Surrogate-model predictions

According to ML-predicted DFT-HSE06, Re hopping between interstitial positions in corundum aluminum(III) oxide (space group R3̄c) (neutral charge state) has a migration barrier of 2.2 eV.

According to surrogate DFT-HSE06, O-vacancy-assisted migration of O-site S in polar orthorhombic hafnium(IV) oxide (space group Pca2₁) (2- charge state) has a migration barrier of 3.27 eV.

At the estimated DFT-r2SCAN level, Cl migration by the interstitial mechanism in CdTe (space group F-43m) (zinc-blende, charge +3) shows a migration barrier of 0.89 eV.

According to estimated DFT-r2SCAN, Co hopping between interstitial positions in α-quartz germanium(IV) oxide (space group P3₁21) (1+ charge state) has a migration barrier of 0.31 eV.

According to ML-predicted DFT-r2SCAN, Zr hopping between interstitial positions in diamond-cubic elemental silicon (space group Fd3̄m) (1+ charge state) has a migration barrier of 2.3 eV.